Machine-learning estimates, not calculations

estimated HSE06 gives the Li–N complex (Li(Ga)–N(i)) in wurtzite GaN (remark: shallow levels aren't counted) a transition level above valence band (+1/0) of 1.39 eV.

surrogate HSE06 gives the Ga–Sb complex (Ga(Hf)–Sb(Hf)) in hafnon (HfSiO4) (remark: shallow levels aren't counted) a transition level above valence band (-3/-4) of 6.82 eV.